Estimates for ideal, clean interfaces

ML-predicted r2SCAN+rVV10 run on bcc K(110) with a tetragonal CoPt(101) overlayer finished: work of separation = 1.4 J/m²
ML-predicted r2SCAN+rVV10 run on trigonal Ho₂O₂Se(011̄1) with a cubic Pd₁₆S₇(110) overlayer (remark: this method failed a lab check: work of separation) finished: work of separation = 1.3 J/m²
ML-predicted r2SCAN+rVV10 run on orthorhombic SrNb₆O₁₆(010) with a cubic Ir(100) overlayer (remark: this method failed a lab check: work of separation) finished: work of separation = 1.9 J/m²
ML-predicted r2SCAN+rVV10 run on I4/mcm CoSn2(110) on P213 RhSi(110) finished: work of separation = 2.5 J/m²